Compound  Space group  System  Functional  Ionization energy [eV]
triclinic Mg3P2O8  P-1  (011)-oriented surface, from the bulk band edges  ML-HSE06  8.95
hexagonal PbCsP  P6_3mc  (10-13)-oriented surface, from the bulk band edges  ML-r2SCAN  2.59